This document contains no calculations or measurements, only machine-learned estimates of what each named method would give. Some random noise has been added.

ML-estimated HSE06 predicts the neutral-state binding energy for substitutional Cd and Re at a site normally held by Ge on neighbouring sites in Ge to be 0.1 eV.
Checked the ML-estimated HSE06 binding energy (separated minus paired, all defects neutral) for Y substituting for Ge and substitutional Ru in adjacent positions in the Ge lattice and got 1.54 eV.
In the case of a pair of adjacent defects in silicon comprising an interstitial vanadium atom and interstitial C, the pair binding strength (energy by which the neutral pair lies below its separate neutral constituents) from ML-estimated HSE06 is 1.97 eV.
Based on ML-estimated HSE06, the defect-pair binding energy for a pair of adjacent defects in SiGe, ordered as zinc blende (the real alloy is random) comprising Bi on the Si sublattice and F at a site normally held by Ge (remark: all defects neutral) is estimated at 1.8 eV.
With ML-estimated HSE06, the complex binding energy (sum of the two neutral formation energies minus that of the neutral pair) for SiGe (F-43m) containing a single Bi atom replacing Si and the Cd-on-Si substitution as nearest neighbours is 1.4 eV.
ML-estimated HSE06 puts the complex binding energy (sum of the two neutral formation energies minus that of the neutral pair) for a substitutional Si atom and O substituting for Ge side by side in Ge at 0.7 eV.
The ML-estimated HSE06 prediction for the binding energy (separated minus paired, all defects neutral) of a pair of adjacent defects in SiGe, ordered as zinc blende (the real alloy is random) comprising Zn on the Ge sublattice and an extra Ag atom between lattice sites is about 1.92 eV.
Entry for the defect in Si made by adding an interstitial Al atom to the vacancy-centred C3V cluster: ML-estimated HSE06 neutral-interstitial binding energy = 6.2 eV.
Based on ML-estimated HSE06, the interstitial-to-cluster binding energy for the S interstitial held at the vacancy-dopant cluster Be4V in germanium (remark: all defects neutral) is estimated at about 5.9 eV.
This section concerns substitutional vanadium on the Si site adjacent to an interstitial B atom in silicon, whose neutral complex binding energy in ML-estimated HSE06 is about 2.4 eV.
With exchange and correlation described by ML-estimated HSE06, the attachment energy (one extra neutral interstitial joining a neutral cluster, positive if bound) for a vacancy decorated with four Mg on adjacent substitutional sites in germanium after capturing the Cr_i defect is 2.3 eV.
With the ML-estimated HSE06 functional, the defect-pair binding energy (all species neutral, positive for attraction) for a defect pair in Si with Na at an interstitial site next to Te occupying one Si site works out to about 0.4 eV.
